Estimates, from a fitted model

Columns: ML-estimated highest Γ-point phonon frequency [cm⁻¹]; ML-estimated formation enthalpy per atom [eV/atom]; ML-estimated thermal conductivity λ [W/(m K)]; ML-estimated bulk modulus [gigapascals]; ML-estimated melting temperature [kelvins]
SrFeTaO5: 873 -2.8 2.9 128 1837
SrZrSe3: 248 -1.8 0.9 61 1602
BaCr5Ga4Os2: 317 -0.17 2.7 111 1519
ZrAl4O8: 893 -3.5 4.9 175 2244
Sr0.1Ca0.9F2: 374 -4.2 5.2 81 1543
Sr3Sb2ZnO9: 774 -2.5 2.4 138 1854
Co2.95Sr0.05O4: 660 -1.4 11 216 1832
Mg4OF6: 615 -3.7 8 108 1626
NaAuC2N2: 2203 0.10 2.0 18.1 555
Cs3MnH5: 1081 -0.29 1.5 11.4 696
Sb2O (space group P6_3/mmc, hexagonal): 383 -0.69 2.5 55 885
ordered Al0.5Ga0.5F3: 684 -3.5 7.7 34.4 1177
TiCuO3: 778 -2.3 4.1 90 1680
AgP3H2O9: 2268 -1.9 1.5 32.7 671
Si0.77Ge0.23 (space group Fd-3m, cubic): 502 -0.06 61 91 1479
LiVPO5: 1191 -2.6 3.1 82 1303
CuH2I2O7: 1933 -0.63 1.3 31.7 638
CaAlGeH: 1210 -0.50 4.3 49.5 1055
CsGaH8N4: 3282 -0.36 1.8 23.6 657
Si(SO3)2: 1176 -1.8 5.5 24.1 594
TiSF8: 931 -2.5 1.2 10.3 298
Fe(BrO3)3: 890 -0.25 2.5 33.0 577
GdSi2O4 (space group I4_1/a, tetragonal): 969 -3.2 3.6 115 1613
Ga0.1In0.9: 125 -0.04 48 43.5 389
Cs2Ag2B10O17: 1681 -2.4 1.9 40.5 996
AlTi4S8: 439 -1.5 1.6 87 1608
RbCd0.94Ca0.06CO3F: 1468 -2.0 1.6 60 1188
LiZrH4N3: 2811 -0.69 2.5 43.6 882
GdAuSO: 534 -2.0 2.5 78 1628
LiAlZr2N4: 742 -1.6 6.9 166 2237
NaPS2: 524 -0.72 1.9 20.8 700
GdMn7O12 (space group C2/m): 642 -2.3 3.9 180 1798